Au8 Fe1 La6 Mg1 (P4mm) by ML-r²SCAN -> plasma energy ħω_p 3.46 eV
La3 Ni1 Pt3 (Imm2) by ML-r²SCAN -> plasma energy ħω_p 3.30 eV
Sr2MgIn6 (P-3m1) by ML-r²SCAN -> plasma energy ħω_p 4.67 eV
Ge3 Mo1 Ti2 Zn3 (P-1) by ML-r²SCAN -> plasma energy ħω_p 2.38 eV